Rough figures, taken from calculations and perturbed at random

c-Si, As in place of one Si atom paired with Ge at a Si site / approximate HSE06 / neutral binding energy -0.28 eV